ML-r2SCAN+U and HSE06 predicts that Li8CoO6 [P63cm] has a static dielectric constant of 7.7.

ML-DD-r2SCANH with spin-orbit coupling predicts that B2Sb3Se3N5 [C2/c] has a predicted band gap of 1.71 eV.